At the ML-r²SCAN shifted to the HSE06 gap level, orthorhombic Dy₂ZnO₄ in Pnma, No. 62 shows an onset of direct absorption at 10 per μm of 5.88 eV.
At the ML-r²SCAN+rVV10 level, Sc2GeS5 in C2/c shows a hole density of states mass of 1.91 m_e.